Estimates, from a fitted model

Columns: ML-estimated bulk modulus [GPa]; ML-estimated heat conductivity [W/(m K)]
aluminum orthovanadate, 120 4.4
NH4P4O6Br, 18.3 1.8
O3RuTl2, 40.8 2.0
SrFeSi2S6, 44.1 1.3
RbZnO2 [C2/m], 59 2.9